# A fitted model's guesses

Calculations on amorphous Zn67Sn19In14 oxide with ML-r2SCAN meta-GGA (remark: a learned potential made the glass) yield a zero-frequency dielectric constant of 14.2.
With ML-r2SCAN meta-GGA, we obtain for amorphous In–Sn–Zn–Hf–O (19.3 at.% In, 8.9 at.% Sn, 6.2 at.% Zn, 4.2 at.% Hf and 61.4 at.% O) (remark: a learned potential made the glass) a zero-frequency dielectric constant of 16.2.